Estimates for ideal, clean interfaces

Q: What does ML-r²SCAN+rVV10 give for V3Sn(110)/PtAl(110)?
A: The work of separation is 5.3 J m⁻².

Q: What does ML-r²SCAN+rVV10 give for P42/mnm RuO2(100) on Fd-3m Pd13Te3(100)?
A: The work of separation is 1.83 J m⁻².

Task: estimate the ML-r²SCAN+rVV10 result for Nb2Se(100)/Co2AlSi2(11-20).
Answer: work of separation 2.42 J m⁻²

Q: What does ML-r²SCAN+rVV10 give for TaB(111)/TaC(100)?
A: The work of separation is 3.06 J m⁻².

Task: estimate the ML-r²SCAN+rVV10 result for YGe(001)/Cd(0001).
Answer: work of separation 1.38 J m⁻²

Task: estimate the ML-r²SCAN+rVV10 result for MgAl2O4(111)/Sr3V2O8(0001).
Answer: work of separation 2.8 J m⁻²

Q: What does ML-r²SCAN+rVV10 give for PbClF(001)/RbNdSe2(10-11)?
A: The work of separation is 0.28 J m⁻².

Q: What does ML-r²SCAN+rVV10 give for Ni(100)/SrGd2O4(001) (remark: this method failed a lab check: work of separation)?
A: The work of separation is 1.47 J m⁻².

Task: estimate the ML-r²SCAN+rVV10 result for WS2(0001)/LiCoO2(0001).
Answer: work of separation 0.47 J m⁻²

Q: What does ML-r²SCAN+rVV10 give for Ni2In3(01-11)/LaAsTe(101) (remark: this method failed a lab check: work of separation)?
A: The work of separation is 1.01 J m⁻².

Task: estimate the ML-r²SCAN+rVV10 result for NbIr3(100)/Nb3Au(100).
Answer: work of separation 5.16 J m⁻²

Q: What does ML-r²SCAN+rVV10 give for Pnma IrSi(010) on P63/mmc Cr2AlC(10-10)?
A: The work of separation is 2.51 J m⁻².

Q: What does ML-r²SCAN+rVV10 give for P4/mmm TiAlN2(001) [rock salt (100)] on P213 PtAl(110)?
A: The work of separation is 2.5 J m⁻².

Task: estimate the ML-r²SCAN+rVV10 result for TaRu(111)/Ba2Nb5O9(001).
Answer: work of separation 2.81 J m⁻²

Q: What does ML-r²SCAN+rVV10 give for the BiOCl(001) (matlockite type)/Sc(0001) interface (remark: this method failed a lab check: a work of adhesion's change between two substrates)?
A: The work of separation is 1.69 J m⁻².

Q: What does ML-r²SCAN+rVV10 give for Pnna BiTaO4(010) on R-3m RbNdS2(10-14)?
A: The work of separation is 0.5 J m⁻².

Task: estimate the ML-r²SCAN+rVV10 result for CoPt(001)/CdO(100) (remark: this method failed a lab check: work of separation).
Answer: work of separation 1.74 J m⁻²

Task: estimate the ML-r²SCAN+rVV10 result for NiGe(101)/NdBO3(101) (remark: this method failed a lab check: work of separation).
Answer: work of separation 0.8 J m⁻²

Task: estimate the ML-r²SCAN+rVV10 result for Ba2HfS4(001)/Bi12SiO20(100).
Answer: work of separation 0.7 J m⁻²

Task: estimate the ML-r²SCAN+rVV10 result for Al(110)/CoF2(110) (remark: this method failed a lab check: work of separation).
Answer: work of separation 1.13 J m⁻²

Task: estimate the ML-r²SCAN+rVV10 result for Cmcm CaPtO3(011) on P63mc KSnAs(10-10).
Answer: work of separation 1.57 J m⁻²

Task: estimate the ML-r²SCAN+rVV10 result for TaNi3(010)/BeO(11-20) (remark: this method failed a lab check: work of separation).
Answer: work of separation 2.23 J m⁻²

Q: What does ML-r²SCAN+rVV10 give for Pm-3m YZn(110) on I4/mcm Hf2Si(211)?
A: The work of separation is 2.82 J m⁻².

Task: estimate the ML-r²SCAN+rVV10 result for Pd3Sn(111)/CdCl2(0001) (remark: this method failed a lab check: work of separation).
Answer: work of separation 0.41 J m⁻²

Task: estimate the ML-r²SCAN+rVV10 result for CoPt(100)/NaCl(110) (remark: this method failed a lab check: work of separation).
Answer: work of separation 0.93 J m⁻²

Task: estimate the ML-r²SCAN+rVV10 result for R-3m KErTe2(0001) on R-3m TlErS2(0001).
Answer: work of separation 0.47 J m⁻²

Task: estimate the ML-r²SCAN+rVV10 result for HgPo(100)/BaH2(011) (remark: this method failed a lab check: work of separation).
Answer: work of separation 0.73 J m⁻²

Task: estimate the ML-r²SCAN+rVV10 result for NbRu(111)/KF(100) (remark: this method failed a lab check: work of separation).
Answer: work of separation 0.93 J m⁻²

Q: What does ML-r²SCAN+rVV10 give for Mo2GaC(0001)/NbAs(101)?
A: The work of separation is 4.2 J m⁻².

Task: estimate the ML-r²SCAN+rVV10 result for TmIn3(111)/InSe(0001) (P63/mmc) (remark: this method failed a lab check: work of separation).
Answer: work of separation 0.45 J m⁻²

Task: estimate the ML-r²SCAN+rVV10 result for Os(0001)/ScAlO3(100) (remark: this method failed a lab check: work of separation).
Answer: work of separation 1.68 J m⁻²

Task: estimate the ML-r²SCAN+rVV10 result for AlGaAs2(100) [zincblende (110)]/Ba2SnO4(001).
Answer: work of separation 0.73 J m⁻²